Compound & Symmetry & Case & Theory & Remark & Result \\
\hline
Ti3SiO6 & C2 & - & ML-HSE06 & - & high-frequency dielectric constant 5.2 \\
Ir3Sn7 & Im-3m & - & ML-r2SCAN & - & Drude plasma energy ħΩ_p 2.5 eV \\
monoclinic CaIn4O7 & C2/c & Ca hopping between interstitial positions, ion charge: 2, path: the easiest & ML-r²SCAN on a learned potential's paths & - & migration energy ΔE_m 0.9 eV \\
BaCu2GeO4 & P3121 & - & ML-G0W0 from HSE06 with spin-orbit coupling & - & estimated band gap 3.1 eV \\
PtSb on a ZnTe (001) substrate & - & - & ML-r²SCAN with HSE06 band edges & this method failed a lab check & Schottky barrier Φ_n 1.4 eV \\
cubic Hf4Re3Te3 & Im-3m & - & ML-r²SCAN+rVV10 & - & incompressibility 137 GPa \\
a-ZrO2/largely disordered Zr3Cr interface, interfacial oxygen 2 nm⁻² & - & - & ML-r2SCAN & a learned potential made the glass; this method failed a lab check & effective work function 3.6 eV \\
KGdCuO3 & C2/m & K vacancy, in the growth that favours it most & ML-r²SCAN with HSE06 band edges & further charges may be stable & energy of defect formation with the Fermi level at the gap centre 0.4 eV \\
orthorhombic Sn3GeO8 & Immm & point defect Cd_Sn & ML-HSE06 & further charges may be stable & (0/+) CTL above the VBM 0.2 eV \\
Ag3Sn2Si3P6 & I-43m & Se on P's site & ML-r²SCAN with HSE06 band edges & further charges may be stable & (0/+) CTL above the VBM 0.4 eV \\
tetragonal Ca2VCrBi2S4 & P-42m & - & ML-r2SCAN & - & Drude plasma energy ħΩ_p 3.4 eV \\
Na2MnBr4F2 & Pbca & - & ML-r²SCAN+U+rVV10 & - & hole effective mass m_p* 1.7 m_0 \\